Machine-learning estimates for real and hypothetical materials (not calculations)

With ML-HSE, we obtain for amorphous La55Sb45 oxynitride with 40% N (remark: a learned potential made the glass) an estimated E<sub>g</sub> including tail states of 3.0 eV.
Calculations on MgTcCN (No. 160) (calculated at 300 K) with ML-r²SCAN yield a lattice thermal conductivity without isotope scattering of 53 W/(m K).
Calculations on substitutional W on the Ta site (W<sub>Ta</sub>) in Mg<sub>2</sub>TaN<sub>3</sub> (magnesium tantalum nitride) (No. 12) (at the defect's most favorable μ limit) with ML-r2SCAN with HSE06 band edges (remark: further charges may be stable) yield a defect formation energy at mid-gap of 0.4 eV.
Calculations on a-Si<sub>27</sub>Sb<sub>18</sub>Te<sub>45</sub>Se<sub>10</sub> with ML-r2SCAN+D3 (remark: a learned potential made the glass) yield a formation energy of 0.0 eV per atom.
Calculations on a-Al<sub>0.6</sub>Ti<sub>0.4</sub>Se<sub>1.46</sub>N<sub>0.16</sub> on a 1L MoTe<sub>2</sub> substrate with ML-r2SCAN with hybrid band edges (remark: a learned potential made the glass; this method failed a lab check) yield a CBO (Al<sub>0.6</sub>Ti<sub>0.4</sub>Se<sub>1.46</sub>N<sub>0.16</sub> relative to MoTe<sub>2</sub>) of 0.5 eV.
Calculations on SrCaFe<sub>4</sub>Bi<sub>2</sub>Sb<sub>2</sub> (No. 164) with ML-r2SCAN+rVV10 yield a modulus of elasticity in shear of 29 GPa.
With ML-r²SCAN, we obtain for MgTi<sub>2</sub>N<sub>3</sub> (magnesium titanium nitride) (No. 70) a bulk modulus of 250 GPa.
Calculations on Y3Bi3TeO12 (P4/mmm) with ML-r2SCAN+U yield a bulk modulus of 132 GPa.
With ML-r²SCAN, we obtain for the (010) surface plane of intermetallic Fe<sub>2</sub>Ni<sub>6</sub>Pt (No. 12) an E<sub>vac</sub> − E<sub>F</sub> of 4.7 eV.
Calculations on Sc<sub>3</sub>RuGa<sub>2</sub>CaGe<sub>2</sub> (No. 38) with ML-r²SCAN yield a plasma frequency ω<sub>p</sub> of 2.4 eV.
Calculations on SbFeO<sub>4</sub> (No. 4) with ML-r²SCAN yield an optical permittivity ε<sub>opt</sub> of 5.4.
With ML-r2SCAN+rVV10 with HSE06 band edges, we obtain for rhombohedral Sr<sub>3</sub>P<sub>2</sub>O<sub>8</sub> (0001) with a hexagonal MoTe<sub>2</sub> (0001) overlayer a VBO (MoTe<sub>2</sub> relative to Sr<sub>3</sub>P<sub>2</sub>O<sub>8</sub>) of 0.8 eV.